About these data: all values are estimated by a machine-learned model of the named method and are neither calculated nor measured. Some random noise has been added.

The predicted best-site segregation energy (interface minus semiconductor interior) for one W atom in an interstitial position at an interface site in the Mo3Si (A15)/SiGe(110) stack (remark: an idealized interface), using ML-predicted r2SCAN, is about -2.29 eV.
The ML-predicted r2SCAN+rVV10 data give the film-substrate work of separation (including relaxation, with the impurity remaining on the surface where it is more stable) for the Ag(111)/Zr-ended aluminium diboride-type ZrB2(0001) stack with 6.6 atoms/nm² of F between the layers (remark: this method has passed no lab check, and failed one on pairs that react) as 1.25 J/m2.
[ML-predicted r2SCAN] The interfacial dopant segregation energy for one Cu atom in an interstitial position at the interface that Si(001) forms with amorphous HfSiO4 (remark: an idealized interface; a learned potential made the glass) is about -0.16 eV.
With exchange and correlation described by ML-predicted HSE06, the overall binding energy for a vacant site bordered by three Zn and one P in substitutional positions in germanium (remark: all defects neutral) is 4.3 eV.
